Surrogate-model predictions

Formula, Case, Method, Result
4H-SiC, Na substituting for Si next to a missing Si atom, ML-predicted HSE06, fixed-charge binding energy for Na_Si(0) + v_Si(0) → Na_Si–v_Si(0) 2.03 eV
diamond, Si at a site normally held by C and Ba occupying one C site side by side, ML-predicted HSE06, "energy lowering upon pairing, Ba_C(-2) + Si_C(0) → Ba_C–Si_C(-2) -1.08 eV"